Approximate values from a learned model for known or invented materials (not calculations):

With ML-r²SCAN, we obtain for a neutral Zn vacancy in ZnSn2P2 (P4/nmm) (Zn-rich) a formation energy E_f of 0.92 eV.
With ML-r²SCAN, we obtain for a neutral Mg vacancy defect in BaMgPb (P6₃mc) (Mg-rich) a formation energy E_f of 0.99 eV.
Calculations on a neutral C vacancy defect in ZrCr₂AlC₂ (P6₃/mmc) (C-rich) with ML-r²SCAN yield a formation energy E_f of 1.53 eV.
Calculations on a neutral K vacancy defect in K₂ZnSe₂ (Ibam) (K-rich) with ML-r²SCAN yield a formation energy E_f of 3.45 eV.
Calculations on a neutral Cs vacancy defect in Cs₂Au₃Ga₅ (Cmc2₁) (Cs-rich) with ML-r²SCAN yield a formation energy E_f of 1.52 eV.
With ML-r²SCAN, we obtain for a neutral O vacancy in Na2SiTeO6 (P-31c) (O-rich) a formation energy E_f of 3.13 eV.
Calculations on a neutral Al vacancy defect in Mg₃Ag₂Al₁₈ (Fd-3m) (Al-rich) with ML-r²SCAN yield a formation energy E_f of 0.22 eV.
Calculations on a neutral O vacancy defect in K₂Pb₂Hf₂O₇ (P-3) (O-rich) with ML-r²SCAN yield a formation energy E_f of 4.99 eV.
With ML-r²SCAN, we obtain for a neutral O vacancy in Cs2RbTlO3 (C2/m) (O-rich) a formation energy E_f of 1.91 eV.
Calculations on a neutral O vacancy in Sb2Ir2O7 (Fd-3m) (O-rich) with ML-r²SCAN yield a formation energy E_f of 1.85 eV.
With ML-r²SCAN, we obtain for a neutral Al vacancy defect in In₉Ga₂Al (P4/mmm) (Al-rich) a formation energy E_f of -0.10 eV.
With ML-r²SCAN, we obtain for a neutral Tl vacancy in Na2TlBiH4F6 (C2/c) (Tl-rich) a formation energy E_f of 2.76 eV.
With ML-r²SCAN, we obtain for a neutral O vacancy defect in Cs₂LiNp₃Nb₃O₁₈ (P1) (O-rich) a formation energy E_f of 1.15 eV.
Calculations on a neutral Te vacancy defect in TlYTe₂ (P6₃/mmc) (Te-rich) with ML-r²SCANh yield a formation energy E_f of 3.88 eV.
With ML-r²SCAN, we obtain for a neutral Tl vacancy defect in Al₇TlN₈ (Cm) (Tl-rich) a formation energy E_f of 4.29 eV.
Calculations on a neutral N vacancy in MgTi2N3 (P-3m1) (N-rich) with ML-r²SCAN yield a formation energy E_f of 2.97 eV.